Surrogate-model predictions

V3Sb(110) (Pm-3n) deposited on OsSi(100) (P2_13) was studied in ML-estimated r2SCAN+rVV10 (remark: this method failed a lab check: work of separation), where its ideal work of separation equals 5.59 J m⁻².

Within ML-estimated r2SCAN+rVV10, Fd-3m Si(111) on P63/mmc TlInS2(0001) is found to have an ideal work of separation of 0.77 J m⁻².